Learned estimates of DFT results.

Within ML-HSE06, a-SiO2-Al2O3-Y2O3 (molar ratio 88.9:8.3:2.8) (remark: a learned potential made the glass) is found to have a predicted gap with tail states of 6.06 eV.
Within ML-PBEsol+U, rhombohedral ordered Cs0.5Rb1.5Sr2FeNb3O12 in No. 160 is found to have a static dielectric constant of 132.
rhombohedral Ru4MnV3(0001) surface in No. 166 was studied in ML-r²SCAN, where its surface energy equals 2.81 J/m2.
α-MnSO4(010) surface was studied in ML-RPBE, where its adsorption energy of H by RPBE equals 1.19 eV.